A fitted model's guesses for possibly hypothetical materials (not calculations):

[ML-r²SCAN+U] Al7Au7Cr9Mn7O42 (space group P1, No. 1): stiffness coefficient c44 = 66 GPa
[ML-r2SCAN] Y5PdAg4 (space group P4/mmm): stiffness coefficient c44 = 31 GPa
[ML-r2SCAN] SrNiPdIn5 (space group Imm2): stiffness coefficient c44 = 28 GPa
[ML-r²SCAN+rVV10] BK3P2 (space group C2/c, No. 15): stiffness coefficient c44 = 9 GPa
[ML-r2SCAN] N2NbTm (space group Pnma, No. 62): stiffness coefficient c44 = 150 GPa
[ML-r²SCAN+U] F6GeK2Mn (space group R-3, No. 148): stiffness coefficient c44 = 20 GPa
[ML-r2SCAN] AuMg6Pt (space group P4/mmm, No. 123): stiffness coefficient c44 = 51 GPa
[ML-r2SCAN] Co2Si2Th (space group I4/mmm, No. 139): stiffness coefficient c44 = 113 GPa
[ML-r2SCAN] Nb4Ni3Ti (space group I4/mmm, No. 139): stiffness coefficient c44 = 53 GPa
[ML-r²SCAN+rVV10] F4I6Pb3Ti (space group P-1, No. 2): stiffness coefficient c44 = 10 GPa
[ML-r2SCAN] AlAuPd2Sc4 (space group R-3m, No. 166): stiffness coefficient c44 = 34 GPa
[ML-r2SCAN] La5Sc (space group P-62m): stiffness coefficient c44 = 18 GPa
[ML-r2SCAN] BaCa9Sc24Pt28 (space group P-1): stiffness coefficient c44 = 37 GPa
[ML-r2SCAN] MgRhSiY (space group P4mm, No. 99): stiffness coefficient c44 = 49 GPa
[ML-r2SCAN] CoPt2Sn (space group I4/mmm, No. 139): stiffness coefficient c44 = 75 GPa
[ML-r2SCAN] CaF7V (space group P2_1/m, No. 11): stiffness coefficient c44 = 25 GPa
[ML-r2SCAN] Co3IrLa2 (space group R-3m, No. 166): stiffness coefficient c44 = 22 GPa
[ML-r²SCAN+rVV10] PbSc3Te2 (space group Immm, No. 71): stiffness coefficient c44 = 33 GPa
[ML-r2SCAN] AlMgRh2 (space group Fm-3m, No. 225): stiffness coefficient c44 = 106 GPa
[ML-r2SCAN] YSr2Zn4 (space group I4/mmm): stiffness coefficient c44 = 18 GPa
[ML-r2SCAN] Fe2Ga6HfTi12Zn6 (space group P-62m, No. 189): stiffness coefficient c44 = 67 GPa
[ML-r2SCAN] MnP32Pd8Sb5Ti12 (space group C2/c, No. 15): stiffness coefficient c44 = 64 GPa
[ML-r²SCAN+rVV10] Ba2Se4Si (space group P2_1/c, No. 14): stiffness coefficient c44 = 18 GPa
[ML-r2SCAN] Ga4OPd8Ta3 (space group P4mm, No. 99): stiffness coefficient c44 = 76 GPa
[ML-r2SCAN] MgRu2Zr3 (space group P4/mmm, No. 123): stiffness coefficient c44 = 63 GPa
[ML-r2SCAN] O16P4ScTi2Tl (space group R-3c, No. 167): stiffness coefficient c44 = 63 GPa
[ML-r2SCAN] CaGe4Pd4 (space group I4/m, No. 87): stiffness coefficient c44 = 25 GPa
[ML-r2SCAN] BCaN3Sr2 (space group P4/mmm, No. 123): stiffness coefficient c44 = 5 GPa
[ML-r2SCAN] Sc13Zn5In9Si3 (space group I4): stiffness coefficient c44 = 47 GPa
[ML-r2SCAN] LaNiPd5Pt2 (space group P2, No. 3): stiffness coefficient c44 = 51 GPa
[ML-r2SCAN] MgO4Y2 (space group Fd-3m, No. 227): stiffness coefficient c44 = 74 GPa
[ML-r²SCAN+U] Cs12F23Pb3TeZn (space group P2_1, No. 4): stiffness coefficient c44 = 10 GPa